* CdCuAsS2 (Cmc21): ML-HSE estimated band gap 1.19 eV
* In5NiS8 (F-43m): ML-HSE estimated band gap 0.21 eV
* cadmium metaarsenate (Pca21): ML-HSE estimated band gap 3.19 eV
* NpIn2Ba3O9 (P-3m1): ML-HSE estimated band gap 3.43 eV
* ReTl2KBr8 (P-4m2): ML-HSE estimated band gap 0.71 eV
* H24C19N4O2 (P-1): ML-PBE0 estimated band gap 4.60 eV
* ScSiTe3 (P-1): ML-HSE estimated band gap 1.38 eV
* SnY4GeSe2 (I-4m2): ML-HSE estimated band gap 0.00 eV
* Hg3AsO4I (I-4m2): ML-HSE estimated band gap 2.02 eV
* sodium disulfide (R3m): ML-DD-r2SCANH with spin-orbit coupling estimated band gap 3.52 eV
* CoRb2Te3O12 (R-3m): ML-HSE estimated band gap 1.94 eV
* rubidium hexafluoroplatinate(IV) (Fm-3m): ML-HSE estimated band gap 5.06 eV